Estimated by a model fitted to DFT

diamond-cubic carbon, interstitial manganese (Mn<sub>i</sub>) diffusion, 2+ charge state by surrogate r2SCAN => migration barrier 1.71 eV
3C-carborundum, migration of the Mn<sub>Si</sub>–v<sub>Si</sub> pair, 2+ charge state by ML-estimated r2SCAN => migration barrier 5.62 eV